All results below come from a machine-learned surrogate that estimates what the named method would give; none is a calculation or measurement. Some random noise has been added.

The ML-HSE06 prediction for the neutral binding energy (referenced to the two isolated neutral defects, positive if pairing is favoured) of the nearest-neighbour pair of Pd substituting for Si and one W atom in an interstitial position in SiGe is about 2.10 eV.
The work of separation after relaxation that ML-r2SCAN+rVV10 assigns to the Zn(0001)/SrMoO4(001) (scheelite structure) interface with H at 5.7 atoms per nm² (remark: this method failed a lab check: a work of adhesion's change between two substrates) is 0.3 J/m2.
Applied to the nearest-neighbour configuration of Sc at an interstitial site and vanadium at an interstitial site in SiO2, ML-HSE06 gives the neutral complex binding energy as about 0.34 eV.
The ML-r2SCAN relaxed separation work for RuAl(110) on YOF(0001) (rhombohedral oxyfluoride structure) with 4.0e14 atoms/cm² of H trapped beneath the film (remark: not checked against measurements) is 0.2 J/m².
Modelling an interstitial S atom immediately neighbouring an extra Cu atom between lattice sites in zinc-blende ZnTe (remark: all defects neutral) with ML-HSE06, one finds that the binding energy is about 1.25 eV.
Entry for PdCu on Ge(001) with one Ta atom in an interstitial position at the interface (remark: an idealized interface): ML-r2SCAN solute segregation energy (energy with the dopant at its preferred interface site less that with it in the semiconductor) = -2.9 eV.
Our ML-HSE06 estimate of the pairwise binding energy for the nearest-neighbour configuration of interstitial O and one C atom in an interstitial position in SnO (remark: all defects neutral) is 0.76 eV.
According to ML-r2SCAN, the interface segregation energy for the Ta_i defect at the interface between amorphous Ga0.9Al0.1O1.5 and Si(001) (remark: an idealized interface; a learned potential made the glass) equals -3.90 eV.
The ML-r2SCAN+rVV10 data give the relaxed work of separation (cost per unit area of detaching the film, with the impurity on the more favourable face) for the Al(001)-on-VN(001) (rock salt structure) interface carrying 0.50 ML of S (remark: this method has passed no lab check, and failed one on pairs that react) as 1.1 J/m².
With the ML-HSE06 functional, the neutral-pair binding energy (positive when the pair is more stable than its separate neutral parts) for a pair of adjacent defects in Sc2O3 (Ia-3) comprising the N_O substitutional defect and substitutional N on the O site works out to -0.6 eV.
The pair binding energy (neutral charge states, negative if unbound) for the nearest-neighbour configuration of O substituting for C and substitutional Pd in C, according to ML-HSE06, is 6.07 eV.
For the work of separation (relaxed separated slabs minus the joined interface, per unit area, with the impurity on its preferred side) for In(101) on rock salt-type HfN(001) with Cl at a dose of 6.2e14 cm^-2 between them (remark: this method has passed no lab check, and failed one on pairs that react), the ML-r2SCAN+rVV10 value is about 0.7 J/m².
For an interstitial Fe atom next to an interstitial Ag atom in wurtzite AlN (remark: all defects neutral), the ML-HSE06 defect-pair binding energy is about 1.1 eV.
Result for the Au(111)/Ta-ended ε-Fe2N-type Ta2N(0001) boundary decorated with S at 13.5 atoms per nm² (remark: this method has passed no lab check, and failed one on pairs that react), ML-r2SCAN+rVV10 level, work of separation (relaxed separated slabs minus the joined interface, per unit area, with the impurity on its preferred side): 0.6 J/m².
